Estimated by a model fitted to DFT

compound, functional, remark, work of separation [J/m^2]
α-MoGe2(001) grown on WC-type MoP(10-11), surrogate r2SCAN+rVV10, -, 3.51
I41/amd Sn(110) on Pmmn Ag3Sn(021), surrogate r2SCAN+rVV10, -, 1.26
monoclinic Hf2Te(001) grown on hexagonal MnAs(10-10), surrogate r2SCAN+rVV10, -, 1.06
Pnma SrSnO3(001) on Fddd Ag2SeO4(011), surrogate r2SCAN+rVV10, -, 1.34
P63/mmc LiO(10-10) on I41/amd CaCrO4(100), surrogate r2SCAN+rVV10, -, 0.45
Fm-3m Ar(100) on Cmcm Ca3VN3(100), surrogate r2SCAN+rVV10, -, 0.16
bcc Nb(110) grown on orthorhombic PbO(100), surrogate r2SCAN+rVV10, this method failed a lab check: work of separation, 0.9
CuAu(101) on a NiGe(210) (MnP structure) substrate, surrogate r2SCAN+rVV10, "this method has passed no lab check, and failed one on pairs that react", 2.21
Pm-3m ScPt(111) on Fd-3m Bi2Ru2O7(111), surrogate r2SCAN+rVV10, -, 3.55
cubic Mo3Ge(100) grown on cubic SrPd2(100), surrogate r2SCAN+rVV10, -, 3.16
orthorhombic FeAl3Si2(110) grown on rhombohedral ZnPdF6(0001), surrogate r2SCAN+rVV10, this method failed a lab check: work of separation, 4.97
L12 ThRh3(111) grown on orthorhombic PtGe2(010), surrogate r2SCAN+rVV10, -, 3.08
CoAl(110) on a HfC(110) (rock salt structure) substrate, surrogate r2SCAN+rVV10, "this method has passed no lab check, and failed one on pairs that react", 4.04
fcc Pb(111) grown on orthorhombic BaZnOS(110), surrogate r2SCAN+rVV10, this method failed a lab check: work of separation, 0.85
olivine-type BeAl2O4(101) grown on tetragonal LuPO4(110), surrogate r2SCAN+rVV10, -, 1.52
hexagonal Zr(0001) grown on cubic Mo3Si(110), surrogate r2SCAN+rVV10, -, 4.36
fcc Pd(110) grown on orthorhombic YF3(101), surrogate r2SCAN+rVV10, this method failed a lab check: work of separation, 0.54
P63/mmc Dy(0001) on Cmce CoGe2(110), surrogate r2SCAN+rVV10, -, 3.48
tetragonal YSi2(101) grown on α-Pt2Si(100), surrogate r2SCAN+rVV10, -, 2.91
hexagonal Pm(0001) grown on hexagonal Hf(10-11), surrogate r2SCAN+rVV10, -, 2.67
rhombohedral TiNb3O6(10-11) grown on orthorhombic Gd3NbO7(100), surrogate r2SCAN+rVV10, -, 2.41
Pm-3m FeNi3(100) on P4/nmm AgLaOS(001), surrogate r2SCAN+rVV10, this method failed a lab check: work of separation, 2.21
α-SnWO4(010) grown on cubic Ba2MgWO6(111), surrogate r2SCAN+rVV10, -, 1.14
Sr(001) on a Hf-terminated HfB2(0001) (aluminium diboride structure) substrate, surrogate r2SCAN+rVV10, "this method has passed no lab check, and failed one on pairs that react", 1.67
CsCl-type TmTl(110) grown on α-W(110), surrogate r2SCAN+rVV10, -, 3.18
F-43m VFeSb(110) on Fdd2 Sr3As4(110), surrogate r2SCAN+rVV10, -, 1.99
cubic Ir(110) grown on hexagonal Sc5Si3(10-10), surrogate r2SCAN+rVV10, -, 5.33
La(001) on an YF3(001) (β-YF3 structure) substrate, surrogate r2SCAN+rVV10, this method failed a lab check: a work of adhesion's change between two substrates, 1.01
fcc Pt(110) grown on hexagonal PbI2(0001), surrogate r2SCAN+rVV10, this method failed a lab check: work of separation, 0.85
Ce(111) on a ZrSiO4(101) (zircon structure) substrate, surrogate r2SCAN+rVV10, this method failed a lab check: a work of adhesion's change between two substrates, 2.06
Fm-3m Ac(111) on P-31c Ti6O(0001), surrogate r2SCAN+rVV10, -, 2.66
fcc Co(111) grown on cubic NaCl(100), surrogate r2SCAN+rVV10, this method failed a lab check: work of separation, 0.47